Surrogate-model predictions

According to surrogate r2SCAN+rVV10, α-Ti3AlC2 (0001) deposited on cuprite Cu2O (111) (remark: this method failed a lab check: work of separation) has an ideal work of separation of 4.41 J m-2. At the surrogate r2SCAN+rVV10 level, delafossite PtCoO2 (0001) deposited on C11b TaNi2 (001) shows an ideal work of separation of 5.77 J m-2. At the surrogate r2SCAN+rVV10 level, P3121 GeO2(10-11) on R-3m RbTmO2(10-14) shows an ideal work of separation of 1.3 J m-2. According to surrogate r2SCAN+rVV10, R-3 SbI3(10-11) on Pm-3m TlCl(110) has an ideal work of separation of 0.28 J m-2. At the surrogate r2SCAN+rVV10 level, rhombohedral Ti5Al2C3 (0001) deposited on hexagonal MoTe2 (0001) (remark: this method failed a lab check: work of separation) shows an ideal work of separation of 2.09 J m-2. According to surrogate r2SCAN+rVV10, cubic MgSe (100) deposited on rhombohedral NaYS2 (10-14) has an ideal work of separation of 1.16 J m-2. At the surrogate r2SCAN+rVV10 level, TaN (10-10) (P-62m) deposited on cubic YPt3 (111) shows an ideal work of separation of 4.64 J m-2. At the surrogate r2SCAN+rVV10 level, tetragonal MnF2 (110) deposited on tetragonal RuIn3 (101) shows an ideal work of separation of 0.98 J m-2. At the surrogate r2SCAN+rVV10 level, Fm-3m GdSb(100) on P42/mnm GeO2(100) (remark: this method failed a lab check: work of separation) shows an ideal work of separation of 1.26 J m-2. At the surrogate r2SCAN+rVV10 level, tetragonal CuAl2 (110) deposited on orthorhombic Ag2BaSnSe4 (010) (remark: this method failed a lab check: work of separation) shows an ideal work of separation of 1.05 J m-2. At the surrogate r2SCAN+rVV10 level, the Cd (0001)–O-terminated PdCoO2 (0001) interface (remark: this method has passed no lab check, and failed one on pairs that react) shows an ideal work of separation of 2.5 J m-2. According to surrogate r2SCAN+rVV10, Fm-3m Al(100) on C2/m Ga4GeO8(20-1) (remark: this method failed a lab check: work of separation) has an ideal work of separation of 0.81 J m-2. According to surrogate r2SCAN+rVV10, the Sr (111)–HfSi (210) interface (remark: this method has passed no lab check, and failed one on pairs that react) has an ideal work of separation of 1.6 J m-2. At the surrogate r2SCAN+rVV10 level, R-3c Fe2O3(10-11) on Pnma ThS2(011) shows an ideal work of separation of 1.37 J m-2. At the surrogate r2SCAN+rVV10 level, hexagonal Mg (0001) deposited on trigonal SrZn2As2 (10-11) (remark: this method failed a lab check: work of separation) shows an ideal work of separation of 0.69 J m-2. At the surrogate r2SCAN+rVV10 level, rhombohedral KErS2 (10-14) deposited on tetragonal Ba2SnO4 (001) shows an ideal work of separation of 0.96 J m-2.